These calculated values have been blurred a little, so none is exact.

For a system consisting of Cmce P(010) on Fd-3m Ag2MoO4(110), the approximate r2SCAN+rVV10 with HSE06 band edges conduction-band offset (P minus Ag2MoO4) is -1.6 eV.
The table lists the approximate r2SCAN meta-GGA interfacial segregation energy relative to bulk InP for Se in place of As or P at the interface of In0.5Al0.5As on InP(001) (0.72×10¹⁴ per cm²) as -0.01 eV.
[approximate r2SCAN+rVV10] The W_sep for Tl(0001) on V-ended SrVO3(001) (cubic perovskite structure) is 0.9 J/m2.
We consider Ga migration by the interstitial mechanism in La2O3 (P-3m1, hexagonal, charge +1), for which the approximate HSE06 hybrid DFT energy barrier for migration within the (0 0 1) plane is about 1.5 eV.
The approximate r2SCAN+rVV10 with HSE06 band edges number for the valence-band offset (MoS2 minus CdPSe3) of a CdPSe3/MoS2 heterobilayer (remark: this method failed a lab check: barrier for holes) is about 0.0 eV.
For a silicon atom occupying a gallium lattice site adjacent to a nitrogen atom occupying an arsenic lattice site in zinc-blende gallium arsenide (F-43m), the (+/-) thermodynamic transition level above the valence band edge expected from approximate HSE06 hybrid DFT is 1.09 eV.
The approximate r2SCAN meta-GGA result for the minimum segregation energy of Ru in Mo at 650 K is about -1.40 eV.
Modelling the As2Te3 (201)/AlInP2 (100) [zincblende (110)] heterointerface with approximate r2SCAN+rVV10 with HSE06 band edges, one finds that the valence-band offset (As2Te3 minus AlInP2) is about 0.19 eV.
Method: approximate r2SCAN with HSE06 band edges; property: n-type Schottky barrier; structure: Si (111) with a NbGe2 overlayer; value: about 0.40 eV.
Property: W_sep; system: SrCaGe (100) deposited on Ba2ZnAs2 (010); approximate r2SCAN+rVV10 value: 0.98 J/m2.
[approximate r2SCAN (VASP, relaxed)] The electron Schottky barrier shift ΔφBn for In for Si in plane 2 (site 4, with 4 Si as neighbours) at a contact of amorphous Ti0.33Si0.67 on Si, sample 3 is about 0.26 eV.
According to approximate r2SCAN meta-GGA, the formation energy of a vacancy for diffusion of niobium-site ruthenium via niobium vacancies in niobium (Im-3m, bcc) equals 2.75 eV.
